Approximate values: calculated results with some random noise added.

Here the complex binding energy for n-type limit, E_F = E_c (energy cost of separating the pair) for a nearest-neighbor F_O–Si_La pair in hexagonal lanthanum oxide (P-3m1, trigonal) (remark: some electrons of F_O–Si_La(-5) may be the host's own; F_O–Si_La(-5) may not be converged; the host may rearrange around F_O–Si_La(-5)) is given by approximate HSE06 as about 2.8 eV.
For the complex binding energy for Sc_Hf^-1 + Sc_Hf^-1 -> (Sc_Hf-Sc_Hf)^-2 (energy cost of separating the pair) of a nearest-neighbor Sc_Hf–Sc_Hf pair in monoclinic hafnium oxide (P2_1/c, monoclinic), approximate r²SCAN yields -0.57 eV.
Turning to a nearest-neighbor C_Al–Ga_Al pair in α-alumina, the approximate PBE0 complex binding energy for C_Al^+2 + Ga_Al^0 -> (C_Al-Ga_Al)^+2 (energy cost of separating the pair) amounts to 0.02 eV.
Question: For a nearest-neighbor S_O–Vac_Zn pair in zinc oxide (remark: S_O–v_Zn can rearrange into a lower defect), what is the complex binding energy for S_O^0 + Vac_Zn^0 -> (S_O-Vac_Zn)^0 (energy cost of separating the pair) in approximate r²SCAN? Answer: 1.18 eV.
We consider Cl on Te's site next to In on Cd's site in zinc-blende CdTe (F-43m), for which the approximate HSE06 complex binding energy for n-type limit, E_F = E_c (energy cost of separating the pair) is about 0.36 eV.
Based on approximate r²SCAN, the complex binding energy for Cd_Ga^-1 + H_i^+1 -> (Cd_Ga-H_i)^0 (energy cost of separating the pair) for a nearest-neighbor Cd_Ga–H_i pair in gallium phosphide is estimated at about 0.9 eV.
The approximate PBE0 value of the complex binding energy for N_O^-1 + Ta_Hf^+1 -> (N_O-Ta_Hf)^0 (energy cost of separating the pair) for a nearest-neighbor N_O–Ta_Hf pair in polar orthorhombic hafnium oxide (Pca2_1, orthorhombic) is about 0.4 eV.
The table lists the approximate PBE0 complex binding energy for Ba_Hf^0 + Sr_Hf^-2 -> (Ba_Hf-Sr_Hf)^-2 (energy cost of separating the pair) for Ba on Hf's site next to Sr on Hf's site in monoclinic HfO2 (P21/c) (remark: the host may rearrange around Ba_Hf(0)) as about 1.14 eV.
For a nearest-neighbor La_Hf–Y_Hf pair in ordered Hf0.5Zr0.5O2 (Pc, monoclinic, alloy in an ordered configuration), approximate HSE06 gives the complex binding energy for La_Hf^-1 + Y_Hf^-1 -> (La_Hf-Y_Hf)^-2 (energy cost of separating the pair) as -0.3 eV.
For F on O's site next to F on O's site in InGaZnO4 (P2/m, an ordered alloy), the complex binding energy for F_O^+1 + F_O^+1 -> (F_O-F_O)^+2 (energy cost of separating the pair) expected from approximate r²SCAN is -0.23 eV.
